A fitted model's guesses for real and hypothetical materials (not calculations)

With ML-r2SCAN, we obtain for CaLa₄Mo₂O₁₂(110) surface (P1̄, no. 2) (from the bulk band edges) an electron affinity of 2.29 eV.